{"compound": "BiAlO3", "space_group": "R3c, #161", "system": "substitutional chlorine on the oxygen site", "method": "ML-HSE", "remark": "further charges may be stable", "E(+/0) - E_VBM [eV]": 4.15}
{"compound": "PtSn2 contact to InP (110)", "method": "ML-r2SCAN with HSE06 band edges", "remark": "this method failed a lab check", "n-type SBH [eV]": 0.43}
{"compound": "MgZnTe2", "space_group": "Pmn21", "system": "Zn on Te's site", "method": "ML-HSE", "remark": "further charges may be stable", "E(+/0) - E_VBM [eV]": 1.15}
{"compound": "SrYIn3Rh7(001) surface", "space_group": "Fmmm, #69", "method": "ML-r2SCAN+rVV10", "work function φ [eV]": 3.40}
{"compound": "KCu2VS4", "space_group": "Ama2, #40", "method": "ML-HSE", "optical permittivity ε_opt": 5.08}
{"compound": "Au (111)/1L Bi2Te3 contact", "method": "ML-r2SCAN+rVV10 with HSE06 band edges", "remark": "this method failed a lab check", "n-type SBH [eV]": -0.60}
{"compound": "Ga2Sn2Se5", "space_group": "Pna2_1, #33", "system": "antisite gallium on the selenium sublattice, optimal growth conditions for forming the defect", "method": "ML-r2SCAN with HSE06 band edges", "remark": "further charges may be stable", "formation energy with the Fermi level at midgap [eV]": 2.01}
{"compound": "NiAs contact to O-terminated diamond (001)", "method": "ML-r²SCAN", "γ_int [J m⁻²]": -0.81}
{"compound": "BaCu2SnS4", "space_group": "C2", "method": "ML-r²SCAN", "hole effective mass [m_e]": 0.95}
{"compound": "Cu2PdSi", "space_group": "Cmcm", "system": "Si and Pd on each other's sites, charge: 0", "method": "ML-r²SCAN", "antisite pair formation energy (nearby sites) [eV]": 1.22}
{"compound": "SrGa2Ge2", "space_group": "P-3m1, #164", "system": "neutral strontium vacancy, Sr-rich", "method": "ML-r²SCAN", "E_f [eV]": 2.90}
{"compound": "Ca3La3MnSe8", "space_group": "R-3m", "method": "ML-HSE", "estimated band-gap energy [eV]": 0.00}
{"compound": "a-SiO2/(Ce,Tl)O_x/a-HfO2 (Ce:Tl = 75:25 in the interlayer)", "method": "ML-r²SCAN", "remark": "a learned potential made the glass; this method failed a lab check; the HfO2 is largely crystalline", "ΔVt [V]": -0.573}
{"compound": "lithium hexafluorobismuthate", "space_group": "R-3, #148", "method": "ML-r²SCAN", "formation energy from the elements [eV/atom]": -2.35}
{"compound": "Ru (10-11)/1L ZrS3 contact", "method": "ML-r2SCAN+rVV10", "unrelaxed interfacial cleavage energy [J m⁻²]": 4.21}
{"compound": "amorphous Al73Si27 oxynitride with 45% N", "method": "ML-r2SCAN+rVV10", "remark": "a learned potential made the glass", "Young's modulus [GPa]": 189}